Values estimated by a neural network for real and hypothetical materials (not simulated directly)

ML-r2SCAN+rVV10 run on P-4m2 InGaP2 (112) [zincblende (110)] with an I-42d MgGeP2 (110) overlayer (remark: this method failed a lab check) finished: work of separation = 1.84 J/m²
ML-r2SCAN run on monoclinic BaCu3FeF11 [No. 5] finished: predicted band gap = 1.18 eV
ML-r2SCAN run on CaFe2O4-type strontium yttrate, 300 K finished: isotopically pure lattice thermal conductivity = 4.3 W/(m K)
ML-r2SCAN+rVV10 with HSE06 band edges run on P4/mmm MnGa(110) on Fm-3m PbSe(100) (remark: this method failed a lab check) finished: electron barrier = -0.29 eV
ML-r2SCAN with hybrid band edges run on Ga2AsP with an a-Y0.7Si0.3O1.65 overlayer (remark: a learned potential made the glass; this method failed a lab check) finished: electron barrier = 1.98 eV
ML-r2SCAN+rVV10 with HSE06 band edges run on C2/m Ni3Sn4(100) on P63mc ZnO(10-10) (remark: this method failed a lab check) finished: electron barrier = 0.12 eV
ML-r2SCAN run on BaMg2MoO6 [Ibam] (remark: without LO-TO splitting) finished: highest zone-center phonon frequency = 862 cm-1
ML-r2SCAN run on tetragonal Eu2Y [No. 139] finished: phonon-limited resistivity at 300 K = 56 μΩ cm
ML-r2SCAN+rVV10 with HSE06 band edges run on monolayer MoSi2N4 on Tl(0001) (remark: this method failed a lab check) finished: electron barrier = 0.01 eV
ML-r2SCAN+rVV10 with HSE06 band edges run on Pnma YScO3 (001) with a Pm-3m BaNbO3 (111) overlayer (remark: this method failed a lab check) finished: electron barrier = 2.41 eV
ML-r2SCAN run on largely disordered W3Zr/a-HfO2 gate stack (remark: a learned potential made the glass; this method failed a lab check) finished: effective work function = 3.71 eV
ML-r2SCAN run on Ca2N2O5S2 [C2/m], at 300 K finished: isotopically pure lattice thermal conductivity = 1.60 W/(m K)